1. (0001)-oriented trigonal vanadium oxide V<sub>2</sub>O surface [P-3m1]: ML-DFT-PBEsol E<sub>vac</sub> − E<sub>F</sub> 4.98 eV
2. amorphous Al<sub>0.59</sub>Si<sub>0.41</sub>O<sub>0.54</sub>N<sub>0.78</sub>: ML-DFT (r2SCAN) (remark: a learned potential made the glass) static k value 9.0
3. V5Si3 on SiGe(001): ML-DFT (r2SCAN) interfacial energy σ 1.68 J m⁻²
4. amorphous As37Ag7S56: ML-r2SCAN with HSE06's shift (remark: a learned potential made the glass; this method failed a lab check) predicted E<sub>g</sub> (Tauc) 1.73 eV
5. trigonal calcium cadmium antimonide CaCd<sub>2</sub>Sb<sub>2</sub> [P-3m1]: ML-r2SCAN and r2SCAN+rVV10 ε(0) 22.0
6. monoclinic C<sub>19</sub>H<sub>19</sub>NO [Cc], hydrogen on the nitrogen site: ML-hybrid DFT (HSE06) (remark: further charges may be stable) acceptor level (0/-1) above E<sub>v</sub> 3.86 eV
7. orthorhombic Zr-Ta-V-Ir compound ZrTaV<sub>3</sub>Ir [Pmm2]: ML-DFT (r2SCAN) E<sub>f</sub> -0.37 eV per atom
8. tetragonal Mg1 N1 O2 Ta1 [I4/mcm]: ML-DFT (r2SCAN) predicted band gap E<sub>g</sub> 1.43 eV
9. a-SiO<sub>2</sub>/Ru<sub>3</sub>Cr interface: ML-DFT (r2SCAN) (remark: a learned potential made the glass; this method failed a lab check) EWF 4.32 eV
10. KNiPu2S4 [Cmcm]: ML-DFT (r2SCAN) E<sub>f</sub> -1.72 eV per atom
11. monoclinic B2 K6 Mg3 S10 Zn1 [P2<sub>1</sub>]: ML-r2SCAN+rVV10 bulk modulus B 26.5 GPa
12. junction between AgNbO<sub>3</sub> and SrHfO<sub>3</sub>, pseudomorphic on K<sub>0.5</sub>Ag<sub>0.5</sub>TaO<sub>3</sub>(001): an ML model of a dielectric-dependent hybrid+SOC (remark: this method failed a lab check) valence-band edge of the first layer above that of the second layer 1.20 eV
13. Pb(001) on a BaO(001) substrate: ML-r2SCAN+rVV10 (remark: this method failed a lab check) work of separation 0.50 J m⁻²
14. (112)-oriented tetragonal silver phosphide Ag<sub>8</sub>P surface [I4/mmm]: ML-DFT (r2SCAN) E<sub>vac</sub> − E<sub>F</sub> 4.44 eV
15. amorphous Si11Sb6Te69Se14: ML-r2SCAN+D3 (remark: a learned potential made the glass) predicted gap without tail states 1.06 eV
16. Ta<sub>2</sub>AlC deposited on diamond(110): ML-r2SCAN with HSE06 band edges (remark: this method failed a lab check) n-type Schottky barrier height 4.43 eV